Estimates, from a fitted model

ML-estimated Debye temperature [K]:
Dy2HgS4 209
Sr0.5LaMn0.5NiO4 423
ScC2 536
CaPtSb 243
Ti0.63Zr0.37 309
In0.29Ga0.71Sb 245
HfMn6Si6 624
SiHgPd2 209
InSeBr 147
Nb5Mg2Cd [I4/mcm] 300
ScTc2 313
Sr2CaP2 283
Ba0.595Ca0.255V2Se4 233
GdSbCu4 277
HfPd2Si 235
Ca3Ir4O4 292